PbTi on amorphous SiO2 by ML-r2SCAN (remark: a learned potential made the glass; this method failed a lab check) -> metal gate effective work function 4.14 eV
SrTixGe1−xO3 (x = 0.75)–barium titanate heterointerface on a (001) SrTiO3 substrate by an ML model of a dielectric-dependent hybrid + SOC (remark: this method failed a lab check) -> E_c(BaTiO3) - E_c(SrTi0.75Ge0.25O3) -0.22 eV
PbZrxTi1−xO3 (x = 0.25)–potassium niobate heterointerface on a (001) KTaO3 substrate by an ML model of a dielectric-dependent hybrid + SOC (remark: this method failed a lab check) -> E_c(KNbO3) - E_c(PbZr0.25Ti0.75O3) -0.42 eV
Fr2AgPbF6 [#225] by ML-HSE06 -> estimated band-gap energy 0.00 eV
InxGa1−xAs (x = 0.375)–aluminum antimonide heterointerface on a (001) GaAs substrate by ML-HSE06 + SOC (remark: this method failed a lab check) -> E_v(In0.375Ga0.625As) - E_v(AlSb) -0.57 eV
IrMgSi3N4 [#1] by ML-DD-r²SCANH with spin-orbit coupling -> estimated band-gap energy 1.60 eV
InxGa1−xAs (x = 0.5625)–ZnS1−xTex (x = 0.5625) heterointerface on a (001) ZnSe substrate by ML-HSE06 + SOC (remark: this method failed a lab check) -> E_v(In0.5625Ga0.4375As) - E_v(ZnS0.4375Te0.5625) 0.44 eV
RbDyHgTe4Se [Cmcm], at 300 K by ML-r2SCAN -> phonon thermal conductivity of the isotopically pure crystal 0.62 W/m-K
Zn0.4375Cd0.375Mg0.1875S0.1875Te0.8125–InAs1−xSbx (x = 0.125) heterointerface on a (001) ZnTe substrate by ML-HSE06 + SOC (remark: this method failed a lab check) -> E_c(InAs0.875Sb0.125) - E_c(Zn0.4375Cd0.375Mg0.1875S0.1875Te0.8125) -1.11 eV
Cu2HgGeS4 [I-42m], (001) surface by ML-RPBE -> O adsorption energy (RPBE) 2.08 eV
Si1−xGex (x = 0.78125)–Si1−xGex (x = 0.9375) heterointerface on a (110) Ge substrate by ML-HSE06 + SOC (remark: this method failed a lab check) -> E_v(Si0.21875Ge0.78125) - E_v(Si0.0625Ge0.9375) -0.10 eV
a-Mg0.8Zr0.2O1.2/4H-SiC by ML-r²SCAN with hybrid band edges (remark: a learned potential made the glass; this method failed a lab check) -> electron injection barrier 0.21 eV
monolayer ZrNCl on Pb(110) by ML-r²SCAN+rVV10 with HSE06 band edges (remark: this method failed a lab check) -> Schottky barrier to the conduction band 0.13 eV
NiW/a-ZrO2 interface, with 2 interfacial O atoms per nm² by ML-r2SCAN (remark: a learned potential made the glass) -> work per unit area to separate the interface without relaxation 3.01 J/m^2
Tl2GeO3 [#36] by ML-HSE06 -> low-frequency dielectric constant 16.7
amorphous Al-doped ZnO (23 cation % Al) by ML-r²SCAN+rVV10 (remark: a learned potential made the glass) -> E_form -1.99 eV/atom
(211)-oriented Ti7Mn surface [#225] by ML-r2SCAN -> surface energy γ 1.98 J/m^2
amorphous Si-B-Al-O (cation ratio Si:B:Al = 51:28:21) by ML-r²SCAN with HSE06's shift (remark: a learned potential made the glass; this method failed a lab check) -> estimated Tauc gap 7.25 eV
largely disordered Zn3Ca/a-ZrO2 interface by ML-r2SCAN (remark: a learned potential made the glass; this method failed a lab check) -> metal gate effective work function 3.53 eV
Bi [C2/m], dilute Ge solute by ML-r²SCAN+rVV10 -> ΔH_sol (elemental solute reference) 0.54 eV
Zr2Mn4P3 [#189] by ML-r2SCAN -> modulus of rigidity (G) 100 GPa
ZnSO4 [Pmn21] by ML-r²SCAN+rVV10 -> effective mass (holes) 2.72 m0
V5Se8 [I4/m], (130) surface by ML-r2SCAN -> ΔE_H* (r2SCAN) 0.23 eV
silver(100)/1L-MoTe2 junction by ML-r²SCAN+rVV10 -> energy per unit area to separate the interface into unrelaxed slabs 0.79 J/m^2